Machine-learning estimates for known or invented materials (not first-principles results).

crystal, theory, remark, result
a-Se0.57Sb0.28As0.15, ML-r²SCAN+D3, a learned potential made the glass, estimated bandgap energy with band tails omitted 1.47 eV
a-S0.46Se0.27As0.22Sb0.05, ML-DFT-HSE06, a learned potential made the glass, estimated bandgap energy with band tails omitted 2.34 eV
a-S0.66Sb0.34, ML-r²SCAN+D3, a learned potential made the glass, estimated bandgap energy with band tails omitted 1.55 eV
amorphous Sb22Ge11Se54S13, ML-r²SCAN+D3, a learned potential made the glass, estimated bandgap energy with band tails omitted 1.64 eV
"a-S-As (25 at.% As, balance S)", ML-DFT-HSE06, a learned potential made the glass, estimated bandgap energy with band tails omitted 2.85 eV
a-Te0.43Ge0.24Si0.19Se0.14, ML-DFT-HSE06, a learned potential made the glass, estimated bandgap energy with band tails omitted 1.61 eV
amorphous Si65Ta35 oxynitride with 7% N, ML-DFT-HSE06, a learned potential made the glass, estimated bandgap with tail states 4.21 eV
a-Se0.72Sb0.2Si0.08, ML-r²SCAN+D3, a learned potential made the glass, estimated bandgap energy with band tails omitted 1.31 eV
a-Se0.74Sb0.17Ga0.09, ML-DFT-HSE06, a learned potential made the glass, estimated bandgap energy with band tails omitted 1.53 eV
a-Se0.51Te0.28Sb0.21, ML-r²SCAN+D3, a learned potential made the glass, estimated bandgap energy with band tails omitted 0.96 eV
a-Al0.49Si0.29Sr0.22O1.54, ML-DFT-r2SCAN, a learned potential made the glass, estimated bandgap with tail states 4.25 eV
a-Se0.32S0.27Sb0.25As0.16, ML-r²SCAN+D3, a learned potential made the glass, estimated bandgap energy with band tails omitted 1.60 eV
a-S0.77As0.23, ML-DFT-HSE06, a learned potential made the glass, estimated bandgap energy with band tails omitted 2.87 eV
a-S0.62Ga0.28Ge0.1, ML-DFT-HSE06, a learned potential made the glass, estimated bandgap energy with band tails omitted 2.97 eV
amorphous germanium lanthanum oxynitride (Ge0.94La0.06O1.689N0.188), ML-DFT-r2SCAN, a learned potential made the glass, estimated bandgap with tail states 3.01 eV
a-Ge0.62Al0.26Mg0.12O1.75, ML-DFT-r2SCAN, a learned potential made the glass, estimated bandgap with tail states 3.57 eV
amorphous Si70Y30 oxynitride with 29% N, ML-DFT-HSE06, a learned potential made the glass, estimated bandgap with tail states 4.61 eV
a-Te0.59Se0.2Ge0.11S0.1, ML-r²SCAN+D3, a learned potential made the glass, estimated bandgap energy with band tails omitted 1.08 eV
amorphous Sc61Ta34Si5 oxide, ML-DFT-r2SCAN, a learned potential made the glass, estimated bandgap with tail states 3.89 eV
a-Ge0.52S0.34Se0.14, ML-DFT-HSE06, a learned potential made the glass, estimated bandgap energy with band tails omitted 1.90 eV
a-S0.44Sb0.35As0.21, ML-DFT-HSE06, a learned potential made the glass, estimated bandgap energy with band tails omitted 1.93 eV
a-Al0.71Sc0.29Ox, ML-DFT-r2SCAN, a learned potential made the glass, estimated bandgap with tail states 4.17 eV
amorphous Sb16Ga8Te76, ML-r²SCAN+D3, a learned potential made the glass, estimated bandgap energy with band tails omitted 0.89 eV
amorphous silicon strontium oxynitride (Si0.84Sr0.16O1.018N0.548), ML-DFT-HSE06, a learned potential made the glass, estimated bandgap with tail states 4.34 eV
a-Al0.64Si0.18Ti0.09Ca0.09O1.59, ML-DFT-r2SCAN, a learned potential made the glass, estimated bandgap with tail states 3.33 eV
a-Te0.63Ge0.24As0.13, ML-DFT-HSE06, a learned potential made the glass, estimated bandgap energy with band tails omitted 1.29 eV
a-Se0.64In0.22Si0.11Ge0.03, ML-DFT-HSE06, a learned potential made the glass, estimated bandgap energy with band tails omitted 2.30 eV
a-Se0.47As0.3S0.14Si0.09, ML-r²SCAN+D3, a learned potential made the glass, estimated bandgap energy with band tails omitted 1.93 eV
amorphous Ge24Si10Se66, ML-DFT-HSE06, a learned potential made the glass, estimated bandgap energy with band tails omitted 2.32 eV
amorphous silicon aluminum titanium oxynitride (Si0.79Al0.12Ti0.09O1.203N0.491), ML-DFT-HSE06, a learned potential made the glass, estimated bandgap with tail states 3.30 eV
amorphous silicon yttrium aluminum oxynitride (Si0.65Y0.29Al0.06O1.305N0.347), ML-DFT-HSE06, a learned potential made the glass, estimated bandgap with tail states 4.74 eV
a-Se0.45Ge0.29Te0.19Ga0.07, ML-r²SCAN+D3, a learned potential made the glass, estimated bandgap energy with band tails omitted 1.32 eV